Crystal  Symmetry  Case  Method  Remark  Result
CaBiZnO₂(PO₄)  Pnma  bismuth vacancy (Va_Bi) diffusion, ion charge: 1, path: the easiest  ML-r2SCAN on a learned potential's paths  -  diffusion barrier 2.03 eV
In₀.₃₁₂₅Ga₀.₆₈₇₅As/Ge₀.₉₆₈₇₅Sn₀.₀₃₁₂₅ on GaAs(001)  -  -  ML-HSE06+SOC  this method failed a lab check  conduction-band edge of Ge₀.₉₆₈₇₅Sn₀.₀₃₁₂₅ above that of In₀.₃₁₂₅Ga₀.₆₈₇₅As 0.22 eV
HfLaTaSiOx glass (Hf:La:Ta:Si = 53:16:16:15)  -  -  ML-r2SCAN meta-GGA  a learned potential made the glass  εs 17.0
Nb₃TeI₄F₃  P3m1  -  ML-DD-r2SCANH with spin-orbit coupling  -  predicted band-gap energy 1.71 eV
NaBiSe₂  R3̄m  -  ML-r2SCAN meta-GGA  -  r2SCAN electronic dielectric constant 9.3
Ba₅SrO₆  C2/m  Hᵢ  an ML model of the study of a defect (r2SCAN, against HSE06's band edges, with one trapped carrier's self-interaction removed)  further charges may be stable  ΔEf of the defect at midgap under optimal growth conditions for its formation 0.39 eV
GeF2  C2/c  -  ML-r2SCAN+rVV10  -  formation energy per atom -2.19 eV per atom
Al–Ge–As–S glass (16 at.% Al, 30 at.% Ge, 32 at.% As and 22 at.% S)  -  -  ML-HSE06 hybrid DFT  a learned potential made the glass  predicted E_gap (excl. tail states) 1.99 eV
Li₃NbO₄(110) covered by HfC(100)  -  -  ML-r2SCAN+rVV10 with HSE06 band edges  this method failed a lab check  electron barrier height 1.58 eV
Tl₂ReO₅  P321  -  ML-r2SCAN meta-GGA  -  εs 14.8
ScGa2  P63/mmc  -  ML-r2SCAN meta-GGA  -  bulk elastic modulus 91 GPa
double-layer TaMnTe₅  -  -  ML-r2SCAN+rVV10  this method failed a lab check  separation work 0.363 J m⁻²
Ca₂AuAs  P2₁/m  -  ML-r2SCAN meta-GGA  -  predicted band-gap energy 0.55 eV
La–As–Se glass (11 at.% La, 17 at.% As and 72 at.% Se)  -  -  ML-r2SCAN with HSE06's shift  a learned potential made the glass; this method failed a lab check  predicted Tauc gap 1.59 eV
largely disordered RuPb on amorphous HfO2  -  -  ML-r2SCAN meta-GGA  a learned potential made the glass  rigid work of separation 0.40 J m⁻²
Ba₅PdIn₂  Pbam  -  ML-r2SCAN meta-GGA  -  modulus of rigidity 8.2 GPa
TiCu₂Al on O-terminated diamond(110)  -  -  ML-r2SCAN meta-GGA  -  interfacial energy -3.33 J m⁻²
NaSrAs  P4/nmm  Va_Sr  ML-r2SCAN with HSE06 band edges  further charges may be stable  ε(0/1-) − Ev 0.12 eV
SrLaInO₄  Pca2₁  Sn_In  ML-r2SCAN with HSE06 band edges  further charges may be stable  ε(0/1-) − Ev 3.81 eV
KTa₀.₂₅Nb₀.₇₅O₃/Sr₀.₅Pb₀.₅SnO₃ on La₀.₅Bi₀.₅In₀.₅Y₀.₅O₃(001)  -  -  an ML model of a dielectric-dependent hybrid+SOC  this method failed a lab check  valence-band edge of KTa₀.₂₅Nb₀.₇₅O₃ above that of Sr₀.₅Pb₀.₅SnO₃ -0.12 eV
BaBi₂SnS₆  R3  Fe_Sn  ML-r2SCAN+rVV10 with HSE06 band edges  further charges may be stable  ε(0/1-) − Ev 0.43 eV
In(101)–monolayer BiOCl interface  -  -  ML-r2SCAN+rVV10  -  unrelaxed W_sep 0.29 J m⁻²
Ge3N4  Fd-3m  P on N's site  ML-r2SCAN with HSE06 band edges  further charges may be stable  ε(1+/0) − Ev 1.22 eV
In  R-3m  dilute Pd solute  ML-r2SCAN+rVV10  -  enthalpy of solution from the pure element -0.31 eV
Mg2Ge  Fm-3m  interstitial Li  ML-r2SCAN with HSE06 band edges  further charges may be stable  ε(1+/0) − Ev 0.50 eV
ZrGe₂O₆  C2/c  -  ML-r2SCAN and HSE06  -  electronic contribution to the dielectric constant 3.12
Al-La-O-N glass (cation ratio Al:La = 83:17, N/(N+O) = 0.36)  -  -  ML-r2SCAN meta-GGA  a learned potential made the glass  εs 12.7
largely disordered HfRu/a-Al₂O₃ stack  -  -  ML-r2SCAN meta-GGA  a learned potential made the glass  rigid work of separation 3.81 J m⁻²
Sr₂BiTaO₆  P2₁/c  Bi_Sr  ML-r2SCAN with HSE06 band edges  further charges may be stable  ε(1+/0) − Ev 2.76 eV
Cd3Al2As4  Pnnm  (010) surface, from the bulk band edges  ML-r2SCAN+rVV10  -  E_vac − E_VBM 4.72 eV
TbPtGe₂  Immm  -  ML-r2SCAN meta-GGA  4f levels left out  predicted band-gap energy 0.00 eV
I4/mcm TiSb2(110) on P63/mmc Co(10-11)  -  -  ML-r2SCAN+rVV10  this method failed a lab check  interface separation energy 3.02 J m⁻²